# Surrogate-model predictions for materials that may not exist (not calculations)

At the ML-r2SCAN+rVV10 level, Cu$_{7}$Co$_{17}$O$_{32}$ (space group P-4m2, No. 115) shows a compression modulus of 220 GPa.